Estimated by a model fitted to DFT

Fd-3m LaRu2(100) on Fddd BaAu2P4(001) / estimated r2SCAN+rVV10 (remark: this method failed a lab check: work of separation) / work of separation W_sep: 2.93 J m⁻²
cubic ScAl3(100) covered by hexagonal VB2(10-12) / estimated r2SCAN+rVV10 / work of separation W_sep: 4.08 J m⁻²
R-3m B13C2(0001) on P63/mmc GaS(0001) / estimated r2SCAN+rVV10 (remark: this method failed a lab check: work of separation) / work of separation W_sep: 1.09 J m⁻²
orthorhombic Pd3Te2(010) covered by rock-salt NdSb(100) / estimated r2SCAN+rVV10 / work of separation W_sep: 1.39 J m⁻²
YSi(111) with a Fe(110) overlayer / estimated r2SCAN+rVV10 (remark: this method has passed no lab check, and failed one on pairs that react) / work of separation W_sep: 3.13 J m⁻²
hexagonal ZnO(10-10) covered by orthorhombic InPO4(010) / estimated r2SCAN+rVV10 / work of separation W_sep: 1.52 J m⁻²
mullite-type Bi2Al4O9(100) covered by hexagonal WS2(0001) / estimated r2SCAN+rVV10 / work of separation W_sep: 0.16 J m⁻²
tetragonal Ta2B(211) covered by hexagonal Co(10-10) / estimated r2SCAN+rVV10 / work of separation W_sep: 4.58 J m⁻²
cubic V3Sb(100) covered by tetragonal CuAl2(101) / estimated r2SCAN+rVV10 / work of separation W_sep: 3.66 J m⁻²
rhombohedral CsICl2(10-11) covered by tetragonal AgGaSe2(101) / estimated r2SCAN+rVV10 / work of separation W_sep: 0.49 J m⁻²
orthorhombic AuSn4(010) covered by fcc Cu(111) / estimated r2SCAN+rVV10 / work of separation W_sep: 1.9 J m⁻²
rock-salt TbAs(100) covered by tetragonal Nb4N5(100) / estimated r2SCAN+rVV10 / work of separation W_sep: 1.52 J m⁻²